Q: What does ML-r2SCAN meta-GGA give for Mg2In3Ge3 (Pmmm) (remark: probably metallic, and in good metals electrons carry most of the heat)?
A: The minimum lattice thermal conductivity is 0.42 W m⁻¹ K⁻¹.

Q: What does ML-r2SCAN meta-GGA give for RaMn2O4(O2)2 (Fddd)?
A: The predicted band gap volume deformation potential is 1.0 eV.

Task: estimate the ML-r2SCAN meta-GGA result for Pt₂ZrGa (P4mm).
Answer: ρ0λ along the best axis 13 ×10⁻¹⁶ Ω m²

Q: What does ML-r2SCAN+rVV10 with HSE06 band edges give for a film of BeF₂(101̄1) [P3₁21] on GeS(001) [Pnma]?
A: The conduction band lineup (BeF₂ measured from GeS) is 3.0 eV.